Estimates, from a fitted model

Columns: ML-estimated band gap [eV]; ML-estimated low-frequency dielectric constant; ML-estimated volume per atom [Å³ per atom]; ML-estimated formation enthalpy [eV/atom]
Ca5As2.85P0.15O12F: 5.97 11.0 13.37 -2.79
Ba3SiSb2Se8: 1.40 22.3 30.1 -1.22
GaZn2CaN3: 2.14 17.2 12.39 -0.56
cubic In0.53Al0.096Ga0.37AsSn0.004 (F-43m): 0.93 14.0 25.3 -0.35
Ba0.94Eu0.06Mg2Ga2N4: 2.67 16.8 13.37 -0.83
FeNiP0.2V0.8O5: 1.87 11.2 11.23 -1.91
Cd4Sb2Br3: 1.87 14.7 30.3 -0.56
Cu2Fe2O13Si4: 2.63 8.4 10.96 -2.34